Estimated by a model fitted to DFT

2H-MoS2 (P63/mmc), In on Mo's site next to W on Mo's site / estimated HSE06 / association energy (E_F at the CBM, positive = bound): -0.06 eV
3C-SiC, N substituting for Si complexed with interstitial Fe / surrogate HSE06 / association energy (N(Si)^+ + Fe(i)^0 -> (N(Si)–Fe(i))^+, positive = bound): 1.25 eV
monoclinic Ga2O3, Ca substituting for Ga complexed with Nb substituting for Ga / ML-predicted HSE06 / association energy (neutral defects, positive = bound): 3.37 eV
β-Si3N4 (P63/m), B on Si's site next to a vacancy of Si / ML-predicted HSE06 / association energy (neutral defects, positive = bound): 1.29 eV
Si-I, substitutional Se impurity complexed with interstitial F / estimated HSE06 / association energy (Se(Si)^0 + F(i)^+ -> (Se(Si)–F(i))^+, positive = bound): 1.49 eV
monoclinic HfO2, Sn substituting for Hf complexed with interstitial H / ML-estimated HSE06 / association energy (Sn(Hf)^0 + H(i)^+ -> (Sn(Hf)–H(i))^+, positive = bound): 0.1 eV
baddeleyite (ZrO2), Ag substituting for Zr complexed with interstitial Li / estimated HSE06 / association energy (Ag(Zr)^+ + Li(i)^+ -> (Ag(Zr)–Li(i))^2+, positive = bound): 0.26 eV
α-Al2O3 (R-3c), F on O's site next to Se on O's site / ML-HSE06 / association energy (F(O)^+ + Se(O)^+ -> (F(O)–Se(O))^2+, positive = bound): -0.1 eV
wurtzite AlN, Be substituting for Al complexed with Sc substituting for Al / ML-estimated HSE06 / association energy (Be(Al)^- + Sc(Al)^0 -> (Be(Al)–Sc(Al))^-, positive = bound): 0.1 eV
hexagonal GaN, As substituting for Ga complexed with interstitial O / estimated HSE06 / association energy (E_F at midgap, positive = bound): 0.35 eV
α-quartz SiO2 (P3_221), Zr substituting for Si complexed with interstitial Be / surrogate HSE06 / association energy (Zr(Si)^0 + Be(i)^0 -> (Zr(Si)–Be(i))^0, positive = bound): 0.65 eV
Ge-I, substitutional Fe impurity complexed with a substitutional Sb impurity / ML-HSE06 / association energy (E_F at midgap, positive = bound): 0.16 eV